ML-r2SCAN+rVV10 with HSE06 band edges predicts that D019 Ti3Al (0001) on top of orthorhombic AlGaN2 (100) [wurtzite (11-20)] (remark: this method failed a lab check) has an electron barrier of 1.50 eV.
ML-r2SCAN+rVV10 with HSE06 band edges predicts that TiSi2 (010) [Cmcm] on top of tetragonal SrCu2O2 (100) (remark: this method failed a lab check) has an electron barrier of 1.08 eV.
ML-r2SCAN+rVV10 with HSE06 band edges gives trigonal Ti3O (0001) on top of hexagonal MoTe2 (0001) (remark: this method failed a lab check) an electron barrier of 0.38 eV.
ML-r2SCAN+rVV10 with HSE06 band edges gives cubic MgAg (100) on top of cubic GaN (110) (remark: this method failed a lab check) an electron barrier of 0.90 eV.
ML-r2SCAN+rVV10 with HSE06 band edges predicts that Fm-3m Al(111) on Pm-3m LaAlO3(110) (remark: this method failed a lab check) has an electron barrier of 0.58 eV.
ML-r2SCAN+rVV10 with HSE06 band edges gives cubic AuZn (100) on top of rhombohedral CaMgC2O6 (10-14) (remark: this method failed a lab check) an electron barrier of 2.49 eV.
ML-r2SCAN+rVV10 with HSE06 band edges gives P6/mmm TiB2(0001) on P42/mnm MgF2(100) (remark: this method failed a lab check) an electron barrier of 2.34 eV.
ML-r2SCAN+rVV10 with HSE06 band edges predicts that cubic Ir (100) on top of tetragonal AgAlSe2 (101) (remark: this method failed a lab check) has an electron barrier of 1.05 eV.